Machine-learning estimates, not calculations

The interstitial Co atom, q = 0 in tetragonal ZrO2 was studied in estimated r2SCAN, where its migration barrier equals 1.38 eV.

Within ML-predicted HSE06, a complex of Nb at an In site and an extra, interstitial C atom in bixbyite In2O3 (remark: shallow levels aren't counted) is found to have a location of ε(+2/+1) above the valence band edge of 2.22 eV.

Ru(i) in the +1 charge state in In0.5Ga0.5As, with In and Ga in alternate (001) planes (the real alloy is mostly random) was studied in surrogate r2SCAN, where its hopping barrier for long-range diffusion equals 0.61 eV.

Within surrogate HSE06, La on Al's site next to interstitial Be in α-Al2O3 is found to have a binding energy for E_F pinned at the conduction band's bottom of 0.43 eV.

B on Hf's site next to W on Hf's site in monoclinic HfO2 was studied in ML-estimated HSE06, where its complex binding energy for total charge -1 equals 0.24 eV.

A complex of substitutional La on the Zn site and the Be-on-Ga substitution at nearest-neighbour separation in InGaZnO4 [P2/m] (an ordered alloy) was studied in estimated HSE06, where its fixed-charge binding energy for Be_Ga(-1) + La_Zn(+1) → Be_Ga–La_Zn(0) equals 0.72 eV.

Within surrogate HSE06, interstitial platinum diffusion in ZnTe [F-43m] (zinc-blende, charge 0) is found to have a long-range migration barrier of 0.64 eV.

Within ML-estimated HSE06, the Hf_W-Sc_W pair in bulk 2H-WS2 is found to have a binding energy for Hf_W(-1) + Sc_W(-1) → Hf_W–Sc_W(-2) of -0.18 eV.

Within estimated HSE06, B on Ce's site next to Hf on Ce's site in ceria (CeO2) is found to have a fixed-charge binding energy for B_Ce(+1) + Hf_Ce(0) → B_Ce–Hf_Ce(+1) of 0.51 eV.

Within surrogate r2SCAN, the +2 state of Nb interstitial in GaSb [F-43m] (zinc-blende) is found to have an energy barrier for diffusion (excluding formation) of 1.55 eV.

Na on the Ga sublattice directly beside Cd occupying one Ga site in wurtzite GaN was studied in surrogate HSE06, where its complex binding energy for total charge 0 equals 0.61 eV.

Si-site Re with an adjacent Si vacancy [+1] in SiC (3C) was studied in surrogate HSE06, where its migration energy equals 6.18 eV.

Ag occupying one Ga site and the Na interstitial on neighbouring sites in monoclinic Ga2O3 was studied in estimated HSE06 (remark: shallow levels aren't counted), where its +1/0 charge-state transition energy above the VBM equals 1.11 eV.

Within surrogate HSE06, interstitial Y beside substitutional Ta on the Y sublattice in bixbyite Y2O3 (remark: shallow levels aren't counted) is found to have a ε(+2/+1) referenced to the valence band edge of 4.29 eV.

W in place of one Sn atom paired with a vacancy on the Sn site in rutile SnO2 [P42/mnm] was studied in ML-predicted HSE06, where its binding energy of the pair in charge state -1 equals 3.96 eV.

La on the Hf sublattice directly beside Zn at a site normally held by Zr in HfZrO4 [Pc] (an ordered alloy) was studied in ML-estimated HSE06 (remark: shallow levels aren't counted), where its transition level above valence band (0/-1) equals 0.97 eV.